Estimates, from a fitted model

For each compound: ML-estimated Debye characteristic temperature [K]; ML-estimated volume per atom [Å³ per atom]; ML-estimated thermal conductivity [W/(m K)]; ML-estimated modulus of elasticity [GPa]; ML-estimated formation enthalpy [eV/atom]
ErNb6Tl5 (space group R-3m) | 250 20.6 11.8 143 -0.05
NdSbSe | 240 26.5 9.2 91 -1.6
Zr₁.₇₅Ni₂Sn₁.₂₅ | 360 16.98 12.0 182 -0.65
CaSnPt | 220 22.0 21.0 78 -0.9
BaCo₄Ge₂ | 260 16.38 4.36 90 -0.27
Al₃Sc₀.₃Zr₀.₇ | 550 17.44 34.7 186 -0.51
IrBi₂Pt | 180 21.4 22.8 116 -0.21
Mn3Te7 (space group P63mc) | 190 28.4 1.51 53 -0.39
Ta₀.₆Mn₂.₄ | 400 13.01 10.1 235 -0.10
Gd₁₂As₅P | 230 26.4 2.42 90 -1.2
SeTe₂ (space group C2/c) | 150 30.6 1.55 37.9 -0.02
Lu₀.₅₃O₀.₄₇MnSi | 410 14.35 4.79 201 -1.1
Ga₂Re₃O₉ | 480 10.71 5.7 241 -1.8
Nd₂VGaO₆ | 450 11.74 3.56 188 -3.1
Zr0.3CrPb2.7O5 | 240 15.57 1.12 73 -1.8
Nb₀.₁₁Ti₀.₈₉S₂ (space group P3̄m1) | 330 19.11 4.16 69 -1.4